At the ML-r²SCAN level, the (100) surface of BiNb2SbO8 (space group P21) (from the bulk band edges) shows an IP of 6.18 eV. According to ML-r²SCAN, Sr₆CdSnB₆O₁₈ (space group R3̄) has a G of 43.4 GPa. At the ML-r2SCAN, quasi-harmonic to first order level, RhFeLaSi₂ (space group I4̄m2) shows a r2SCAN-calculated average linear thermal expansivity at T = 300 K of 8.8 ppm/°C. According to ML-GGA-PBEsol, NiSr₂O₄ (space group I4/mmm) has a bulk resistivity at room temperature of 38.9 uOhm cm. According to ML-r²SCAN, an amorphous SiO₂/HfO₂ stack with an oxide layer whose cations are 75% strontium and 25% gallium (remark: a learned potential made the glass; this method failed a lab check; the HfO2 is largely crystalline) has a ΔVth of -0.889 V. At the ML-r²SCAN level, amorphous Mg55Al39Sb6 oxide (remark: a learned potential made the glass) shows a predicted bandgap energy with band tails included of 3.41 eV. According to ML-r²SCAN, W₇OsZr₂₄N₄₈ (space group Cm) has a κL (avg., isotopically pure, 300 K, r2SCAN-BTE) of 5.3 W/m-K. At the ML-r2SCAN on a learned potential's paths level, V(O) migration in copper bismuth oxide (space group I4/mmm) (ion charge: -2, path: the easiest) shows an Em of 0.64 eV. According to ML-r2SCAN+U, CrMgTlO₄F (space group C2/c) has a predicted E_gap of 2.75 eV. According to ML-r²SCAN, Ag₄Ni₂Sc₃Mg₄ (space group P3̄) has a formation enthalpy of -0.23 eV/atom. According to ML-r²SCAN, La₀.₆₇Si₀.₃₃OxNy glass (N/(N+O) = 0.08) (remark: a learned potential made the glass) has a per-atom formation energy of -3.30 eV/atom. According to ML-r²SCAN, the neutral calcium vacancy (V(Ca)) in IrCa₂H₅ (space group I4mm) (at the Ca-rich extreme) has a defect formation enthalpy ΔHf of 3.02 eV.